Surrogate-model predictions

ML-estimated r2SCAN+rVV10 predicts that InTe(100) grown on Ta₄N₅(001) has an ideal work of separation (W_sep) of 1.36 J m⁻².
ML-estimated r2SCAN+rVV10 gives TaSe₃(001) grown on NiBr₂(0001) (remark: this method failed a lab check: work of separation) an ideal work of separation (W_sep) of 0.23 J m⁻².
ML-estimated r2SCAN+rVV10 predicts that Zr₃GeO₈(101) grown on AgAlTe₂(101) has an ideal work of separation (W_sep) of 0.97 J m⁻².
ML-estimated r2SCAN+rVV10 predicts that V₂O₅(001) grown on NbO₂(100) has an ideal work of separation (W_sep) of 1.14 J m⁻².